Surrogate-model predictions

Calculations on orthorhombic ScAlN2(110) [wurtzite (10-10)] covered by body-centered cubic niobium(110) with estimated r2SCAN+rVV10 (remark: this method failed a lab check: work of separation) yield a work of separation of 2.52 J/m².
Calculations on cubic calcium(110) covered by orthorhombic Pd2B(010) with estimated r2SCAN+rVV10 yield a work of separation of 2.88 J/m².